Crystal & Symmetry & Functional & Result \\
\hline
Sc2Te3 & Pnma & ML-rev-vdW-DF2 & predicted band gap 0.0 eV \\
SrRu4Sn6 & I-42m, tetragonal & ML-DFT (r2SCAN) & formation energy -0.2 eV per atom \\